Estimates for ideal, clean interfaces

compound  method  remark  result
Ir(111) [Fm-3m]/ErAs(100) [Fm-3m]  ML-predicted r2SCAN+rVV10  -  interface separation energy 2.93 J m⁻²
SbI3(10-11) [R-3]/InBO3(10-14) [R-3c]  ML-predicted r2SCAN+rVV10  -  interface separation energy 0.47 J m⁻²
GaN(110) [F-43m]/Mg2Si(110) [Fm-3m]  ML-predicted r2SCAN+rVV10  -  interface separation energy 2.25 J m⁻²
Fe(111) [Im-3m]/As2Te3(100) [C2/m]  ML-predicted r2SCAN+rVV10  this method failed a lab check: work of separation  interface separation energy 2.7 J m⁻²
ZrSi2(010) [Cmcm]/Zr5Te4(100) [I4/m]  ML-predicted r2SCAN+rVV10  -  interface separation energy 1.18 J m⁻²
BN(110) [F-43m]/GaSb(110) [F-43m]  ML-predicted r2SCAN+rVV10  -  interface separation energy 0.32 J m⁻²
Hf3Si2(100) [P4/mbm]/YSi2(10-11) [P6/mmm]  ML-predicted r2SCAN+rVV10  -  interface separation energy 2.72 J m⁻²
W(110) in contact with TaB(101) (CrB type)  ML-predicted r2SCAN+rVV10  this method has passed no lab check, and failed one on pairs that react  work of interfacial separation per unit area 4.78 J m⁻²